Estimates, from a fitted model

ML-estimated direct bandgap [electron volts]
GeS0.59Se0.41: 1.4
MgCd2BeSe4: 2.8
NaSnSb: 0.55
gadolinium yttrium sulfide GdY3S6: 2.2
Cu4TiS4: 1.8
Ca5Se9Si2: 3.2
Sr3SbAs: 1.2
silver bismuth chloride AgBiCl4: 3.6
neodymium titanium nitride NdTi6N9: 1.2
Ba(InTe2)2: 1.6
silver tin telluride Ag2SnTe3: 0.53
nickel indium oxide NiIn2O4: 2.6
SmGa3C3: 1.8
Hf0.98Re0.02NCl (#166): 3.3
barium vanadium oxide Ba5V4O15: 4.6